These calculated values have been blurred a little, so none is exact

Within approximate hybrid DFT (HSE06), F migration by the vacancy mechanism in HfO2 (Pca21) (polar orthorhombic, on O's site, paired with a vacancy of O, charge +3) (remark: The guest and the vacancy have formal charges of one sign, so they may repel, and be kept together only by the definition) is found to have a migration energy barrier along the [0 0 1] direction of 0.75 eV.